Learned estimates of DFT results (not simulated directly)

We ran ML-DFT-r2SCAN on Pt6Sn23 in Fm-3m and found that its estimated band gap with spin-orbit coupling is 0.00 eV.
When AgInTeS in I212121 is calculated with ML-DFT-r2SCAN, the estimated band gap with spin-orbit coupling is 0.53 eV.